Within ML-r2SCAN+rVV10 with HSE06 band edges, the BaNbO<sub>3</sub> (110) [Pm-3m]/Si<sub>2</sub>N<sub>2</sub>O (110) [Cmc2<sub>1</sub>] contact, fit 2 (remark: this method failed a lab check) is found to have a φ<sub>Bn</sub> of 3.3 eV.
Within ML-r2SCAN+rVV10, the 1L arsenene/Mo (111) interface is found to have an energy per unit area to separate the interface into unrelaxed slabs of 4.4 J m⁻².
Within ML-r2SCAN with HSE06's shift, amorphous La<sub>0.45</sub>Si<sub>0.44</sub>P<sub>0.11</sub>O<sub>1.83</sub> (remark: a learned potential made the glass; this method failed a lab check) is found to have an estimated band gap energy by the Tauc method of 6.4 eV.
Within ML-r2SCAN+rVV10, Ce6SbS12 (P-3m1) is found to have a bare plasma frequency ω<sub>pl</sub> of 0.3 eV.
Within ML-r2SCAN+rVV10, PdC<sub>10</sub>N<sub>2</sub>H<sub>8</sub>Br<sub>2</sub>Cl<sub>2</sub> (P-1, triclinic) is found to have an incompressibility of 14 GPa.
The (02-21) surface of La2CdSbO2 (R3m) was studied in ML-RPBE, where its OH adsorption energy using the revised PBE functional of Hammer, Hansen and Nørskov equals -1.5 eV.
The (02-21) surface of LiAu3Ga3 (R3m) was studied in ML-r²SCAN, where its surface formation energy equals 0.7 J m⁻².
C<sub>14</sub>H<sub>12</sub>BClN<sub>2</sub>O<sub>2</sub> (C2/m, monoclinic) was studied in ML-r2SCAN+rVV10, where its estimated band-gap energy equals 2.7 eV.